Calculated results with some random noise added

approximate HSE06 gives nitrogen substituting for oxygen adjacent to aluminum substituting for zirconium in baddeleyite (zirconia) (remark: the host may rearrange around Al_Zr–N_O(0)) a charge-state transition level (0/2-) referenced to the VBM of 2.35 eV.
approximate HSE06 gives a magnesium vacancy adjacent to nitrogen substituting for oxygen in magnesium oxide (MgO) (remark: N_O–v_Mg can rearrange into a lower defect) a charge-state transition level (2-/3-) referenced to the VBM of 4.18 eV.